Rough figures, taken from calculations and perturbed at random

At the approximate HSE06 level, a complex of a substitutional carbon impurity at the nitrogen site and a vacancy on the nitrogen sublattice in β-silicon nitride (remark: C_N–v_N(-4) may not be converged; at or just beyond a band edge in HSE06) shows a transition level above valence band (-3/-4) of 5.81 eV.
According to approximate HSE06, a complex of a substitutional aluminum impurity at the hafnium site and a substitutional titanium impurity at the hafnium site in ordered Hf0.5Zr0.5O2 (space group Pc) (atomically ordered alloy) (remark: Al_Hf–Ti_Hf can rearrange into a lower defect) has a transition level above valence band (0/-1) of 1.05 eV.
At the approximate HSE06 level, C on O's site next to La on Hf's site in HfO2 (space group Pca21) (remark: the host may rearrange around C_O–La_Hf(+5); C_O–La_Hf(+5) may not be converged) shows a transition level below conduction band (+5/+1) of 2.89 eV.
At the approximate HSE06 level, a complex of a substitutional sulfur impurity at the arsenic site and a substitutional tin impurity at the gallium site in zinc-blende gallium arsenide (space group F-43m) shows a binding energy (positive if they attract) (S_As(+1) + Sn_Ga(+1) + 2 e⁻ → S_As–Sn_Ga(0)) of 0.67 eV.
At the approximate HSE06 level, a complex of a substitutional hafnium impurity at the yttrium site and a substitutional silicon impurity at the yttrium site in cubic yttrium oxide shows a transition level above valence band (-1/-2) of 5.3 eV.
At the approximate HSE06 level, Li on Ga's site next to a vacancy of N in wurtzite GaN (space group P63mc) shows a binding energy (positive if they attract) (Li_Ga(0) + v_N(+1) → Li_Ga–v_N(+1)) of 2.96 eV.
At the approximate HSE06 level, a complex of a substitutional fluorine impurity at the sulfur site and a substitutional rhenium impurity at the molybdenum site in 2H-molybdenum disulfide (space group P6_3/mmc) (remark: the donor level of Re_Mo is probably too deep) shows a binding energy (positive if they attract) (F_S(0) + Re_Mo(+1) → F_S–Re_Mo(+1)) of -0.24 eV.
At the approximate r2SCAN level, cobalt interstitial migration in scandium oxide (space group Ia-3) (bixbyite, +3 charge state) (remark: r2SCAN's barrier changed by -0.30 eV from the smaller supercell to the larger, so it may not be converged in the cell's size; At the highest saddle the closed shell isn't the lowest electronic state; If the spin changes on the way, to 2 unpaired electrons, the barrier in r2SCAN in the smaller cell could be as low as 2.16 eV; If the spin changes on the way, to 4 unpaired electrons, the barrier in r2SCAN could be as low as 2.07 eV; If the spin changes on the way, to 4 unpaired electrons, the barrier in HSE06 could be as low as 1.94 eV) shows a migration barrier (in all three dimensions) of 2.88 eV.
At the approximate HSE06 level, a complex of the fluorine interstitial and the fluorine interstitial in 4H-silicon carbide shows a binding energy (positive if they attract) (F_i(-1) + F_i(+1) → F_i–F_i(0)) of 1.58 eV.
According to approximate HSE06, a complex of a substitutional zinc impurity and the cobalt interstitial in c-silicon has a binding energy (positive if they attract) (between neutral defects) of 1.64 eV.
At the approximate r2SCAN level, hafnium interstitial migration in yttrium fluoride (space group Pnma) (orthorhombic, +4 charge state) (remark: The lowest form's or the saddle's largest moves, in the smaller cell and then in HSE06, add up to over 0.8 Å, so HSE06's value is less sure) shows a migration barrier (along [0 1 0]) of 1.72 eV.
At the approximate HSE06 level, a complex of a substitutional hafnium impurity at the zirconium site and a substitutional nitrogen impurity at the oxygen site in monoclinic zirconia shows a binding energy (positive if they attract) (Hf_Zr(0) + N_O(+4) → Hf_Zr–N_O(+4)) of 0.34 eV.
According to approximate HSE06, a complex of a vacancy on the oxygen sublattice and the hydrogen interstitial in disilicon dinitride oxide (space group Cmc2_1) (remark: the atom fills the vacancy) has a transition level above valence band (+1/-1) of 3.6 eV.
According to approximate HSE06, a complex of a substitutional gallium impurity at the aluminum site and a substitutional magnesium impurity at the aluminum site in alpha-alumina has a transition level above valence band (+2/+1) of 0.38 eV.
At the approximate HSE06 level, a complex of a substitutional arsenic impurity and the oxygen interstitial in diamond-cubic germanium shows a binding energy (positive if they attract) (between neutral defects) of 0.32 eV.
At the approximate HSE06 level, a complex of a substitutional tin impurity at the silicon site and a vacancy on the silicon sublattice in alpha-quartz silica (space group P3_221) (remark: Sn_Si–v_Si(-1) can rearrange into a lower defect; Sn_Si–v_Si(-2) can rearrange into a lower defect; Sn_Si–v_Si(-2) may not be converged; Sn_Si–v_Si can rearrange into a lower defect) shows a transition level above valence band (-1/-2) of 5.14 eV.